Machine-learning estimates (not first-principles results):

With ML-HSE06 hybrid DFT, we obtain for Ge on the Se site (GeSe) in Sc$_2$GeSe$_4$ (space group #227) (remark: further charges may be stable) a transition level above valence band (0/-1) of 0.51 eV.

Calculations on monoclinic Li3ThF7 (space group #8) with ML-r2SCAN meta-GGA yield an estimated band gap of 7.43 eV.

With ML-r²SCAN with HSE06 band edges, we obtain for Pt$_3$Si on a CdZnTe$_2$ (001) substrate (remark: this method failed a lab check) an electron barrier of 0.79 eV.

Calculations on an amorphous Mg$_{0.8}$Sm$_{0.2}$O$_{1.1}$ gate dielectric on SiGe$_3$ with ML-r²SCAN with hybrid band edges (remark: a learned potential made the glass; this method failed a lab check; 4f levels left out) yield an electron barrier of 2.15 eV.